Surrogate-model predictions

## Hf0.5Zr0.5O2 in hafnia's polar orthorhombic form, with Hf and Zr in alternate (001) planes, Sb on Zr's site next to Ta on Hf's site
ML-predicted HSE06 results
remark: shallow levels aren't counted
-4/-5 ionization level above the VBM: 5.56 eV

## polar orthorhombic HfO2 in Pca21, nearest-neighbour pair of Be occupying one Hf site and a single Zr atom replacing Hf
ML-predicted HSE06 results
remark: shallow levels aren't counted
thermodynamic 0/-1 level above the valence band: 1.37 eV

## monoclinic Ga2O3, C on O's site next to Mn on Ga's site
ML-estimated HSE06 results
remark: shallow levels aren't counted
transition level above valence band (+3/+2): 2.53 eV

## wurtzite GaN, Mg at a Ga site next to a vacant N site
ML-predicted HSE06 results
remark: shallow levels aren't counted
(+2/0) level measured from the valence band maximum: 0.77 eV

## diamond, nearest-neighbour configuration of interstitial O and one Sn atom in place of a host C atom
ML-estimated HSE06 results
remark: shallow levels aren't counted
energy of the +1/0 transition above the valence band top: 0.49 eV

## anatase (TiO2), As on O's site next to a vacancy of Ti
surrogate HSE06 results
remark: shallow levels aren't counted
+1/-1 charge-state transition energy above the VBM: 2.9 eV

## monoclinic ZrO2 in P21/c, nearest-neighbor pair of Ta on the Zr site and Sr in place of one Zr atom
ML-estimated HSE06 results
remark: shallow levels aren't counted
-1/-2 charge-state transition energy above the VBM: 4.95 eV

## α-quartz SiO2, Ge on Si's site next to Se on O's site
surrogate HSE06 results
remark: shallow levels aren't counted
location of ε(+2/+1) above the valence band edge: 0.52 eV

## 3C-SiC, Bi-on-C substitution with Ga substituting for Si as its nearest neighbour
surrogate HSE06 results
remark: shallow levels aren't counted
ε(+1/0) − E_V: 0.85 eV

## rutile GeO2, Be substituting for Ge paired with Si in place of one O atom
ML-predicted HSE06 results
remark: shallow levels aren't counted
location of ε(+2/0) above the valence band edge: 2.55 eV

## rhombohedral perovskite LaAlO3, one N atom in place of a host O atom adjacent to Ca substituting for Al
surrogate HSE06 results
remark: shallow levels aren't counted
ε(+3/+2) referenced to the valence band edge: 0.83 eV

## Si2N2O in Cmc21, substitutional C on the N sublattice next to a Mn_i interstitial
surrogate HSE06 results
remark: shallow levels aren't counted
thermodynamic 0/-1 level above the valence band: 5.19 eV

## germanium, Si_Ge-Be_i complex
surrogate HSE06 results
remark: shallow levels aren't counted
transition level for +2/0 relative to the VBM: 0.24 eV

## α-Al2O3, nearest-neighbor pair of an Y_Al substitution and Fe in place of one Al atom
ML-HSE06 results
remark: shallow levels aren't counted
0/-1 level relative to the VBM: 4.2 eV

## wurtzite BeO, nearest-neighbour pair of a single P atom replacing O and a single S atom replacing O
ML-estimated HSE06 results
remark: shallow levels aren't counted
ε(+4/+3) above the valence band maximum: 0.17 eV

## β-Si3N4, Nb-on-Si substitution next to a vacancy left by a missing Si atom
ML-predicted HSE06 results
remark: shallow levels aren't counted
E(-1/-2) − E_VBM: 2.57 eV

## wurtzite AlN, Be occupying one Al site and an interstitial K atom on neighbouring sites
ML-HSE06 results
remark: shallow levels aren't counted
+1/0 level relative to the VBM: 0.46 eV

## rock-salt MgO, one S atom in place of a host O atom as a nearest neighbour of substitutional Li on the Mg site
ML-HSE06 results
remark: shallow levels aren't counted
ε(+3/+1) − E_V: 0.76 eV

## bixbyite In2O3, B on In's site next to N on O's site
surrogate HSE06 results
remark: shallow levels aren't counted
(+3/+2) level measured from the valence band maximum: 1.57 eV

## InGaZnO4 in P2/m, La on Ga's site next to N on O's site, an ordered alloy
estimated HSE06 results
remark: shallow levels aren't counted
thermodynamic charge transition level (0/-1) from the valence band: 2.1 eV

## α-CaF2, Hf on Ca's site next to Na on Ca's site
estimated HSE06 results
remark: shallow levels aren't counted
transition level above valence band (-1/-2): 9.39 eV

## cubic Y2O3 in Ia-3, In on Y's site next to Sb on Y's site
surrogate HSE06 results
remark: shallow levels aren't counted
energy of the 0/-2 transition above the valence band top: 4.73 eV

## zinc-blende InP in F-43m, vacancy on the P sublattice adjacent to the Sc_In substitutional defect
ML-HSE06 results
remark: shallow levels aren't counted
transition level above valence band (+3/+1): 0.19 eV

## B3 AlAs, empty Al lattice site adjacent to the Mg-on-Al substitution
surrogate HSE06 results
remark: shallow levels aren't counted
transition level above valence band (-2/-3): 1.39 eV